Neural-network predictions for known or invented materials (not first-principles results):

Within ML-r²SCAN shifted to the HSE06 gap, AcAgPF [P4/nmm] is found to have a refractive index for 589 nm light polarised normal to the c axis of 3.7.